None of the values below was calculated or measured; each is a machine-learned estimate of what the named method would yield. Some random noise has been added.

Applied to Ta(i)–Ag(i) in zinc-blende Si0.5Ge0.5 (F-43m, #216, compositionally ordered alloy), ML-HSE06 gives the binding energy (positive if they attract) (between neutral defects) as 1.1 eV.
For an interstitial N atom at the Si(111) face beneath a layer of Pt<sub>2</sub>Ga<sub>3</sub> (remark: an idealized interface), the best-site segregation energy expected from ML-r²SCAN is about -1.6 eV.
Modelling a vacant site bordered by three B in substitutional positions in α-germanium with a single Co interstitial attached with ML-HSE06, one finds that the sequential binding energy (energy with which the preformed neutral cluster holds one further neutral interstitial) is 2.6 eV.
For a S interstitial neighboring a Ta interstitial in zincblende GaSb (F-43m), the ML-HSE06 binding energy (positive if they attract) (between neutral defects) is about 0.59 eV.
Density functional theory with ML-r2SCAN+rVV10 puts the relaxed interfacial work of separation for the Co(0001)/baddeleyite-structured ZrO<sub>2</sub>(-111) stack with 1.1e15 atoms/cm² of S between the layers (remark: this method failed a lab check: a work of adhesion's change between two substrates) at 0.4 J m⁻².
